Estimated by a model fitted to DFT

formula; method; remark; result
P63/mmc GaS(0001) on I-42d MgSiAs2(100); ML-predicted r²SCAN+rVV10; -; work of separation per unit area 0.3 J/m^2
tetragonal MnIr(112)/hexagonal WS2(0001); ML-predicted r²SCAN+rVV10; this method failed a lab check: work of separation; work of separation per unit area 1.1 J/m^2
rhombohedral PdCoO2(01-12)/CsCl-type TbZn(100); ML-predicted r²SCAN+rVV10; -; work of separation per unit area 3.9 J/m^2
δ-NbN(100)/cubic HoTl(110); ML-predicted r²SCAN+rVV10; -; work of separation per unit area 2 J/m^2
tetragonal Ti5Te4(110)/B2 TiTc(110); ML-predicted r²SCAN+rVV10; -; work of separation per unit area 2.2 J/m^2
cubic ZrC(100)/pyrite-type PtAs2(110); ML-predicted r²SCAN+rVV10; this method failed a lab check: work of separation; work of separation per unit area 1.8 J/m^2
PbFCl-type LaSF(001)/rock-salt MgO(100); ML-predicted r²SCAN+rVV10; -; work of separation per unit area 0.4 J/m^2
trigonal Ag2F(10-10)/Heusler Co2MnSn(100); ML-predicted r²SCAN+rVV10; -; work of separation per unit area 2.6 J/m^2
rhombohedral Ni3C(11-23)/CsCl-type TbZn(100); ML-predicted r²SCAN+rVV10; -; work of separation per unit area 4.3 J/m^2
V(110) on top of CaTiO3(100); ML-predicted r²SCAN+rVV10; this method failed a lab check: a work of adhesion's change between two substrates; interface separation energy 2.5 J/m^2
Fm-3m ErSb(100) on P63/mmc SrAgP(10-10); ML-predicted r²SCAN+rVV10; this method failed a lab check: work of separation; work of separation per unit area 1 J/m^2
tetragonal Nb4O5(201)/trigonal BaZnO2(10-10); ML-predicted r²SCAN+rVV10; this method failed a lab check: work of separation; work of separation per unit area 1.9 J/m^2
P63/mmc Pt2B(0001) on P41212 SiO2(001); ML-predicted r²SCAN+rVV10; this method failed a lab check: work of separation; work of separation per unit area 1.6 J/m^2
Re(0001) on Hf-ended HfB2(0001) (aluminium diboride structure); ML-predicted r²SCAN+rVV10; this method has passed no lab check, and failed one on pairs that react; interface separation energy 5.2 J/m^2
fcc Ac(110)/orthorhombic LaAsTe(001); ML-predicted r²SCAN+rVV10; this method failed a lab check: work of separation; work of separation per unit area 1.5 J/m^2
Pnnm PtGe2(110) on P63/mmc Mg(10-10); ML-predicted r²SCAN+rVV10; -; work of separation per unit area 1.6 J/m^2